Surrogate-model predictions

{"formula": "cubic Sc2O3", "case": "Mn on Sc's site next to N on O's site", "xc": "ML-estimated HSE06", "remark": "shallow levels aren't counted", "transition level above valence band (0/-1) [eV]": 2.45}
{"formula": "rhombohedral perovskite LaAlO3", "case": "nearest-neighbour pair of an interstitial Cu atom and a single Sc atom replacing La", "xc": "estimated HSE06", "pair binding energy for a Fermi level at the conduction band's bottom [eV]": 0.7}
{"formula": "3C-SiC", "case": "P substituting for Si immediately neighbouring the S-on-C substitution", "xc": "estimated HSE06", "remark": "shallow levels aren't counted", "+3/+2 charge-state transition energy above the VBM [eV]": 1.56}
{"formula": "monoclinic zirconia", "case": "interstitial vanadium atom adjacent to zirconium-site rhenium", "xc": "surrogate HSE06", "remark": "shallow levels aren't counted", "(4+/3+) defect level above the top of the valence band [eV]": 2.36}
{"formula": "α-Al2O3", "case": "F on O's site next to interstitial O", "xc": "ML-estimated HSE06", "pair binding energy for a Fermi level at the conduction band's bottom [eV]": 1.06}
{"formula": "TiN", "case": "Co_N–V_N complex, rock-salt", "xc": "surrogate r2SCAN", "migration energy [eV]": 3.52}
{"formula": "h-BN", "sg": "P63/mmc", "case": "single Ba atom replacing B as a nearest neighbour of interstitial Na", "xc": "surrogate HSE06", "charge-neutral pair binding energy [eV]": 5.08}
{"formula": "C", "sg": "Fd-3m", "case": "tin replacing a carbon atom paired with interstitial copper", "xc": "ML-estimated HSE06", "remark": "shallow levels aren't counted", "0/-1 ionization level above the VBM [eV]": 4.07}
{"formula": "alpha-Ge", "case": "In on Ge's site next to interstitial Be", "xc": "surrogate HSE06", "neutral binding energy [eV]": 0.88}
{"formula": "baddeleyite-type HfO2", "case": "N on O's site next to a vacancy of O", "xc": "estimated HSE06", "fixed-charge binding energy for N_O(+2) + v_O(+2) → N_O–v_O(+4) [eV]": -0.38}
{"formula": "β-Ga2O3", "case": "1NN complex of the Ga interstitial with one Co atom in an interstitial position", "xc": "surrogate HSE06", "binding energy (positive if they attract) (between neutral defects) [eV]": 0.18}
{"formula": "CaF2", "sg": "Fm-3m", "case": "migration of interstitial gallium, fluorite-type, charge +1", "xc": "ML-HSE06", "migration barrier [eV]": 1.17}
{"formula": "wurtzite ZnO", "case": "C on O's site next to Cd on Zn's site", "xc": "surrogate HSE06", "energy gain upon C_O(0) + Cd_Zn(0) → C_O–Cd_Zn(0) [eV]": 0.23}
{"formula": "wurtzite GaN", "case": "interstitial Fe in the first coordination shell of F on the N sublattice", "xc": "estimated HSE06", "reaction energy gain for F_N(+2) + Fe_i(+2) → F_N–Fe_i(+4) [eV]": -1.85}
{"formula": "2H-WS2", "sg": "P63/mmc", "case": "W monovacancy adjacent to the Cl-on-S substitution", "xc": "estimated HSE06", "remark": "shallow levels aren't counted", "ε(0/-1) above the valence band maximum [eV]": 0.31}
{"formula": "wurtzite AlN", "case": "H_i-O_i complex", "xc": "surrogate HSE06", "binding energy (positive if they attract) (H_i(-1) + O_i(-2) → H_i–O_i(-3)) [eV]": -0.67}